Ga0.6875In0.3125P/AlP heterojunction, coherently strained to (001)-oriented GaAs by ML-HSE06 + spin-orbit coupling (remark: this method failed a lab check) -> conduction band lineup (AlP measured from In0.3125Ga0.6875P) -0.55 eV
In0.6875Al0.25Ga0.0625P/Ga0.0625Al0.9375As heterojunction, coherently strained to (110)-oriented GaAs by ML-HSE06 + spin-orbit coupling (remark: this method failed a lab check) -> conduction band lineup (Al0.9375Ga0.0625As measured from In0.6875Al0.25Ga0.0625P) -0.04 eV
Al0.3125Ga0.6875As0.875P0.125/InP0.4375Sb0.5625 heterojunction, coherently strained to (001)-oriented GaAs by ML-HSE06 + spin-orbit coupling (remark: this method failed a lab check) -> conduction band lineup (InSb0.5625P0.4375 measured from Al0.3125Ga0.6875As0.875P0.125) -0.57 eV
Ga0.5In0.5As/Sn0.125Si0.875 heterojunction, coherently strained to (001)-oriented Al0.375Ga0.625P by ML-HSE06 + spin-orbit coupling (remark: this method failed a lab check) -> conduction band lineup (Si0.875Sn0.125 measured from In0.5Ga0.5As) -0.19 eV
MgSe0.1875S0.8125/Al0.0625Ga0.9375As0.75P0.25 heterojunction, coherently strained to (001)-oriented GaAs by ML-HSE06 + spin-orbit coupling (remark: this method failed a lab check) -> conduction band lineup (Al0.0625Ga0.9375As0.75P0.25 measured from MgS0.8125Se0.1875) -0.30 eV
Ga0.6875In0.3125P/Ga0.5625Al0.4375As heterojunction, coherently strained to (001)-oriented Si0.3125Ge0.6875 by ML-HSE06 + spin-orbit coupling (remark: this method failed a lab check) -> conduction band lineup (Al0.4375Ga0.5625As measured from In0.3125Ga0.6875P) 0.10 eV
Ga0.25Al0.75N/Ga0.9375In0.0625N heterojunction, coherently strained to (0001)-oriented ZnO by ML-HSE06 + spin-orbit coupling (remark: this method failed a lab check) -> conduction band lineup (In0.0625Ga0.9375N measured from Al0.75Ga0.25N) -1.02 eV
Cd0.25Mg0.75S0.875Se0.125/GaAs heterojunction, coherently strained to (001)-oriented GaAs by ML-HSE06 + spin-orbit coupling (remark: this method failed a lab check) -> conduction band lineup (GaAs measured from Cd0.25Mg0.75S0.875Se0.125) -0.16 eV
GaAs/AlP0.6875As0.3125 heterojunction, coherently strained to (001)-oriented GaP by ML-HSE06 + spin-orbit coupling (remark: this method failed a lab check) -> conduction band lineup (AlAs0.3125P0.6875 measured from GaAs) -0.53 eV
Cd0.1875Zn0.8125Te/InAs heterojunction, coherently strained to (001)-oriented ZnTe by ML-HSE06 + spin-orbit coupling (remark: this method failed a lab check) -> conduction band lineup (InAs measured from Zn0.8125Cd0.1875Te) -1.44 eV
Sn0.0625Si0.9375/Ge0.5Si0.5 heterojunction, coherently strained to (001)-oriented GaAs by ML-HSE06 + spin-orbit coupling (remark: this method failed a lab check) -> conduction band lineup (Si0.5Ge0.5 measured from Si0.9375Sn0.0625) 0.30 eV
AlAs/Al0.5625In0.4375As heterojunction, coherently strained to (110)-oriented Ge by ML-HSE06 + spin-orbit coupling (remark: this method failed a lab check) -> conduction band lineup (In0.4375Al0.5625As measured from AlAs) -0.03 eV
Sn0.125Ge0.875/Zn0.5625Mg0.4375S0.75Se0.25 heterojunction, coherently strained to (001)-oriented GaAs by ML-HSE06 + spin-orbit coupling (remark: this method failed a lab check) -> conduction band lineup (Zn0.5625Mg0.4375S0.75Se0.25 measured from Ge0.875Sn0.125) 0.38 eV
InP0.25As0.75/In0.125Ga0.875As0.3125Sb0.6875 heterojunction, coherently strained to (110)-oriented GaSb by ML-HSE06 + spin-orbit coupling (remark: this method failed a lab check) -> conduction band lineup (In0.125Ga0.875As0.3125Sb0.6875 measured from InAs0.75P0.25) 0.40 eV
Ge0.75Si0.25/Ge0.625Si0.375 heterojunction, coherently strained to (001)-oriented Si by ML-HSE06 + spin-orbit coupling (remark: this method failed a lab check) -> conduction band lineup (Si0.375Ge0.625 measured from Si0.25Ge0.75) -0.05 eV
InAs/In0.1875Al0.8125As0.375Sb0.625 heterojunction, coherently strained to (110)-oriented GaSb by ML-HSE06 + spin-orbit coupling (remark: this method failed a lab check) -> conduction band lineup (In0.1875Al0.8125As0.375Sb0.625 measured from InAs) 1.34 eV